Al4SbAs3 (space group P-43m), As and Sb on each other's sites, charge: 0
functional: ML-r2SCAN+rVV10
energy to exchange two nearby atoms: -0.26 eV

triclinic Sn2In8VRbFrSe11 (space group P-1, #2), Rb–V antisite pair, charge: 0
functional: ML-r2SCAN+rVV10
energy to exchange two nearby atoms: 1.90 eV